Q: What does ML-DD-RSH-CAM give for the point defect In_Mg in HgCd₃Be₃MgTe₈ [I4₁/amd] (remark: further charges may be stable)?
A: The transition level below conduction band (+1/0) is 0.71 eV.

Q: What does ML-HSE06 give for the point defect V_O in Ta₃AsP₆O₂₄ [R3] (remark: further charges may be stable)?
A: The transition level below conduction band (+1/0) is 2.08 eV.

Q: What does ML-HSE06 give for Zn on Li's site in Li6NBr3 [Ibca] (remark: further charges may be stable)?
A: The transition level below conduction band (+1/0) is 0.51 eV.

Q: What does ML-HSE06 give for interstitial H in PF3 [R-3c] (remark: further charges may be stable)?
A: The transition level below conduction band (+1/0) is 3.67 eV.

Q: What does ML-HSE06 give for the point defect Ca_Na in tetragonal NaBH₄ [P4₂/nmc] (remark: further charges may be stable)?
A: The transition level below conduction band (+1/0) is 0.95 eV.

Task: estimate the ML-r2SCAN with HSE06 band edges result for the point defect Hᵢ in ZnGeO₃ [R3̄] (remark: further charges may be stable).
Answer: transition level below conduction band (+1/0) 0.00 eV

Task: estimate the ML-HSE06 result for Cl vacancy in RbZn2(BO3)Cl2 [R32] (remark: further charges may be stable).
Answer: transition level below conduction band (+1/0) 1.49 eV

Task: estimate the ML-HSE06 result for La on Ba's site in Ba2OTe [P4/nmm] (remark: further charges may be stable).
Answer: transition level below conduction band (+1/0) 0.01 eV

Task: estimate the ML-r2SCAN with HSE06 band edges result for Sb on Ge's site in Ge3Si13 [P1] (remark: further charges may be stable).
Answer: transition level below conduction band (+1/0) 0.02 eV

Task: estimate the ML-r2SCAN+rVV10 with HSE06 band edges result for the point defect Si_P in SnMgAsP [I2₁2₁2₁] (remark: further charges may be stable).
Answer: transition level below conduction band (+1/0) 1.54 eV

Task: estimate the ML-HSE06 result for the point defect Te_Sb in NiScSb [F4̄3m] (remark: further charges may be stable).
Answer: transition level below conduction band (+1/0) 0.02 eV

Task: estimate the ML-HSE06 result for the point defect Sc_Te in ThTeSe [P4₁2₁2] (remark: further charges may be stable).
Answer: transition level below conduction band (+1/0) 0.12 eV